These calculated values have been blurred a little, so none is exact

With approximate HSE06, we obtain for the first-neighbour pair formed by Ca substituting for Al and a single Si atom replacing Al in wurtzite AlN (P63mc) (remark: at or just beyond a band edge in HSE06) a 0/-2 transition level relative to the CBM (downward) of -0.42 eV.

With approximate r2SCAN, we obtain for interstitially diffusing Ca [+2] in bulk 2H-MoS2 (remark: r2SCAN's barrier changed by -0.28 eV from the smaller supercell to the larger, so it may not be converged in the cell's size) a long-range migration barrier (within the (0 0 1) plane) of 1.53 eV.

Calculations on the S_P-V_Ga complex in zinc-blende GaP with approximate HSE06 (remark: at or just beyond a band edge in HSE06) yield a +1/0 level below the conduction band minimum of 2.11 eV.

With approximate HSE06, we obtain for Zr on Y's site next to a vacancy of O in bixbyite Y2O3 (remark: at or just beyond a band edge in HSE06) a -2/-3 thermodynamic level (from VBM) of 6.22 eV.

With approximate HSE06, we obtain for the F_O-V_Si complex in sinoite (Si2N2O) a position of the -1/-2 level above the VBM of 2.97 eV.

Calculations on a nearest-neighbor pair of Ti substituting for Hf and a N atom occupying an O site in hafnon, HfSiO4 with approximate HSE06 (remark: N_O–Ti_Hf(+5) may not be converged; the host may rearrange around N_O–Ti_Hf(+5); N_O(+5) may not be converged; the host may rearrange around N_O(+5)) yield a binding energy (positive if they attract) (N_O(+5) + Ti_Hf(0) → N_O–Ti_Hf(+5)) of 0.33 eV.

With approximate HSE06, we obtain for the +1 state of interstitial B in zinc-blende ZnSe a migration barrier (in all three dimensions) of 0.75 eV.

Calculations on Cl interstitial carrying total charge -1 in LaAlO3 (rhombohedral) with approximate HSE06 (remark: The lowest form's or the saddle's largest moves, in the smaller cell and then in HSE06, add up to over 0.8 Å, so HSE06's value is less sure) yield a migration barrier (in all three dimensions) of 0.97 eV.